Estimates from a network trained on simulations for known or invented materials.

Task: estimate the ML-r2SCAN+rVV10 with HSE06 band edges result for Fm-3m K2Se(111) on Pnma Mg2SiO4(100).
Answer: valence band offset ΔEv (positive if lower in the substrate) 2.2 eV

Q: What does ML-r2SCAN+rVV10 give for Ca1 Cl6 Pt1 (#15)?
A: The elastic shear modulus is 8 GPa.

Task: estimate the ML-r2SCAN result for the (01-13) surface of Cs3Tl(SeO4)2 (P-3m1).
Answer: valence band maximum below the vacuum level 5.6 eV

Q: What does ML-r2SCAN give for NaHoF4 (P4/nbm)?
A: The formation energy per atom is -3.9 eV per atom.

Q: What does ML-r2SCAN give for ordered Mg2Si0.5Ge0.5 (#166) (for T = 300 K)?
A: The monoisotopic lattice thermal conductivity is 7 W m-1 K-1.

Q: What does ML-r2SCAN+rVV10 with HSE06 band edges give for a MoSe2(0001) (P63/mmc)/La2O2S(0001) (P-3m1) stack?
A: The valence band offset ΔEv (positive if lower in the substrate) is 0.4 eV.

Task: estimate the ML model of a learned potential result for amorphous Sb14Ga7S79.
Answer: mass density (ρ) 3.0 g/cm^3

Task: estimate the ML-r2SCAN result for C16 Mo1 Ta15 (#229).
Answer: compression modulus 343 GPa

Q: What does ML-r2SCAN give for Ag2 Ca1 La3 Pd6 V1 (#42)?
A: The compression modulus is 86 GPa.

Task: estimate the ML-r2SCAN result for Au2 Hf1 Pd18 Rh4 V6 (#129).
Answer: compression modulus 192 GPa

Q: What does ML-r2SCAN give for Y8AlGe6Te (R3)?
A: The elastic shear modulus is 43 GPa.

Task: estimate the ML-DD-RSH-CAM result for H_i in Ge2 O7 Sc2 (#227) (remark: further charges may be stable).
Answer: (1+/0) defect level above the top of the valence band 5.2 eV